Task: estimate the ML-r2SCAN result for the CH₈AsN₃O₄(001) surface [P2₁/c].
Answer: surface formation energy 0.2 J m⁻²

Task: estimate the ML-PBEsol result for the (121) surface of Y8C3N [Ibam].
Answer: surface formation energy 1.1 J m⁻²